| crystal | functional | remark | unrelaxed interfacial separation energy per unit area [J m⁻²] |
|---|---|---|---|
| crystalline TaV gate electrode on a-Al2O3, with 2 interfacial O atoms per nm² | ML-DFT (r2SCAN) | a learned potential made the glass | 3.0 |